# Approximate values from a learned model for real and hypothetical materials

[ML-r²SCAN+rVV10] C₁₃H₁₁BrN₂O [P1̄], (2̄21) slab: ionization potential (IP) = 5.49 eV
[ML-r²SCAN] MgCrRu2 [Fm-3m]: elastic shear modulus = 100 GPa
[ML-r²SCAN] Pt3Ge [Fm-3m], Pt and Ge on each other's sites, charge: 0: energy required to interchange two atoms on nearby lattice sites = 1.15 eV
[ML-r²SCAN+rVV10] Ti8Cr8HI8 [Pmm2]: predicted bandgap = 0.00 eV
[ML-r²SCAN+rVV10 with HSE06 band edges] cubic YB₆(110)/cubic ScNiSb(110) interface (remark: this method failed a lab check): n-type Schottky barrier height = 0.28 eV
[ML-r²SCAN+rVV10 with HSE06 band edges] hexagonal MoC(101̄1)/tetragonal ZrO₂(100) interface, coincidence cell 4 (remark: this method failed a lab check): n-type Schottky barrier height = 1.62 eV
[ML-r²SCAN+rVV10 with HSE06 band edges] rhombohedral IrF₃(101̄4)/zinc-blende ZnTe(110) heterojunction: hole barrier from the film into the substrate = -0.33 eV
[ML-r²SCAN] amorphous Al51Sc49 oxide (remark: a learned potential made the glass): energy of formation (E_form) = -3.36 eV/atom
[ML-r²SCAN] Ca3Au2Sb [P-3m1]: E_form = -0.92 eV/atom
[ML-r²SCAN] intermetallic RhIr₂Au [R3̄m]: plasma energy ħω_p = 7.25 eV
[ML-r²SCAN] intermetallic LiPt₂ [C2/m]: E_form = -0.48 eV/atom
[ML-r²SCAN+rVV10] intermetallic Ba₃In₈Ti₃ [Immm]: B_0 = 48.4 GPa
[ML-r²SCAN+rVV10] AgAlSSe [P1]: predicted bandgap = 2.16 eV
[ML-r²SCAN+rVV10 with HSE06 band edges] fluorite-type NiSi₂(110)/tetragonal SrTiN₂(001) interface (remark: this method failed a lab check): n-type Schottky barrier height = 1.50 eV
[ML-r²SCAN] non-crystalline B₂O₃–SiO₂–P₂O₅ (34 mol% B₂O₃, 58.2 mol% SiO₂, 7.8 mol% P₂O₅) (remark: a learned potential made the glass): static k value = 3.73
[ML-PBEsol] intermetallic NdIrIn [P6̄2m]: intrinsic resistivity at 300 K = 71 micro-ohm cm